crystal  functional  rigid work of separation [J/m²]
1L α-In₂Se₃ (octahedral In down) contacted by Rh(100)  ML-r2SCAN+rVV10  3.63
monolayer MoS2 on WSi2(110)  ML-r2SCAN+rVV10  0.95
1L SnSe contacted by Co(0001)  ML-r2SCAN+rVV10  2.30
1L SnO contacted by Cu₃Au(111)  ML-r2SCAN+rVV10  1.19
1L GaTe contacted by TaSe₂  ML-r2SCAN+rVV10  0.26
1L TiS₃ contacted by Sn(100)  ML-r2SCAN+rVV10  0.43
1L WSSe (Se side down) contacted by In(101)  ML-r2SCAN+rVV10  0.40
1L InSe contacted by Pb(111)  ML-r2SCAN+rVV10  0.35
1L GeS contacted by Al(100)  ML-r2SCAN+rVV10  0.58
1L PtSe₂ contacted by CoSi₂(111)  ML-r2SCAN+rVV10  0.71
1L MoSSe (S side down) contacted by Nb(100)  ML-r2SCAN+rVV10  3.50
1L PtSe₂ contacted by ZrSiTe  ML-r2SCAN+rVV10  0.27
1L HfSe₂ contacted by Ti₃C₂Cl₂  ML-r2SCAN+rVV10  0.24
1L α-In₂Se₃ (octahedral In down) contacted by W(110)  ML-r2SCAN+rVV10  5.17
1L HfS₂ contacted by MoSi₂(110)  ML-r2SCAN+rVV10  0.76
monolayer BiOCl on NbS2  ML-r2SCAN+rVV10  0.22
1L MoSSe (S side down) contacted by TaN(110)  ML-r2SCAN+rVV10  1.85
1L HfSe₂ contacted by CoSi₂(111)  ML-r2SCAN+rVV10  0.53
1L ZrSe₂ contacted by NbC(100)  ML-r2SCAN+rVV10  0.95
1L PtSe₂ contacted by Co(0001)  ML-r2SCAN+rVV10  1.48
1L WSi₂N₄ contacted by PdTe₂  ML-r2SCAN+rVV10  0.27
1L BiOBr contacted by ZrTe₂  ML-r2SCAN+rVV10  0.21
1L ZrS₂ contacted by PtTe  ML-r2SCAN+rVV10  0.29
1L WSe₂ contacted by Ru(112̄0)  ML-r2SCAN+rVV10  1.42
1L h-BN contacted by TiS₂  ML-r2SCAN+rVV10  0.27
1L TiS₃ contacted by PtTe₂  ML-r2SCAN+rVV10  0.34
monolayer SnSe on RuAl(110)  ML-r2SCAN+rVV10  2.73
1L Sb₂Te₃ contacted by Ru(0001)  ML-r2SCAN+rVV10  1.99
monolayer ZrS2 on Pd(111)  ML-r2SCAN+rVV10  1.60
monolayer PdSe2 on ZrN(100)  ML-r2SCAN+rVV10  3.03
monolayer phosphorene on AuAl2(111)  ML-r2SCAN+rVV10  1.03
1L SnS₂ contacted by Td-WTe₂  ML-r2SCAN+rVV10  0.24